| crystal | space group | case | method | remark | result |
|---|---|---|---|---|---|
| BiOCl(001) on a MgAu(100) substrate | - | - | ML-r2SCAN+rVV10 | this method failed a lab check | separation work 0.6 J/m2 |
| orthorhombic ErHf5B2 | Immm | - | ML-r2SCAN, quasi-harmonic to first order | - | average linear CTE at 300 K (r2SCAN) 7 ppm/K |
| rhombohedral Cd4SeS3 | R3m | Se-on-Cd antisite defect (SeCd) | ML-HSE06 | further charges may be stable | (+1/0) level relative to the valence band maximum 0.4 eV |
| monoclinic BaRhAl11 | C2/m | (0 0 1) facet | ML-r2SCAN | - | surface energy per unit area 0.9 J/m2 |